At the ML-r2SCAN level, Mg-Si-O glass (cation ratio Mg:Si = 56:44) (remark: a learned potential made the glass) shows a formation energy per atom of -2.93 eV per atom.
At the ML-r²SCAN+D3 level, Ge-Se-As-S glass (35 at.% Se, 17 at.% As and 10 at.% S, balance Ge) (remark: a learned potential made the glass) shows a formation energy per atom of -0.09 eV per atom.